Estimates, from a fitted model

For each compound: ML-estimated forbidden gap [electron-volts]; ML-estimated volume modulus [GPa]
Y2Ge0.99Sn0.01S5: 2.37 64
RbB0.9Sb0.1O2: 4.55 36.8
BiCoCu2Se4: 0.81 48.3
Rb3.96Na0.04PbBr6: 3.79 11.7
Ag5RbTe3: 0.61 34.6
Li2PSe3: 2.67 31.8
Pr0.02Ca0.98MnO3: 1.48 178
K0.294Ag0.126Bi2O3: 2.87 52
Al3CuGe2Te2: 1.10 41.5
RbRuMoO6: 1.36 54
AgZn2EuTe4: 1.09 40.0
Zn2.92Cu0.08As2: 1.11 65
Co1.51Al1.49O4 (Fd-3m): 3.06 207
Ga0.89Cu1.11Se2.1: 1.54 65
Hf0.06Zr0.94CO4: 5.90 165
ScH3Ge3O6: 3.79 29.1